Estimated by a model fitted to DFT

[ML-predicted HSE06] monoclinic HfO2 (space group P21/c), nearest-neighbour configuration of Na at a site normally held by Hf and substitutional F on the O site (remark: shallow levels aren't counted): ε(0/-2) above the valence band maximum = 1.43 eV
[estimated HSE06] α-Al2O3 (space group R-3c), Fe on Al's site next to Y on Al's site: equilibrium binding energy at the valence band's top = -0.14 eV
[estimated HSE06] monoclinic ZrO2, nearest-neighbor pair of a P atom occupying a Zr site and Cl in place of one O atom: binding energy with the Fermi level at mid-gap = 1.06 eV
[ML-estimated HSE06] romarchite (SnO), substitutional K on the Sn sublattice beside substitutional Al on the Sn sublattice (remark: shallow levels aren't counted): E(0/-2) − E_VBM = 0.56 eV